## Mg4Pd5Ga [P2/m, No. 10]
ML-DFT-r2SCAN results
imaginary part of the dielectric constant due to interband transitions at 0.75 eV: 30.9

## Ti2PdNi [P4mm]
ML-DFT-r2SCAN results
imaginary part of the dielectric constant due to interband transitions at 0.75 eV: 51.1

## Ti6CuGa [I4/mmm, No. 139]
ML-DFT-r2SCAN results
imaginary part of the dielectric constant due to interband transitions at 0.75 eV: 55

## Hf3Pt4 [Cmcm, No. 63]
ML-DFT-r2SCAN results
imaginary part of the dielectric constant due to interband transitions at 0.75 eV: 44.6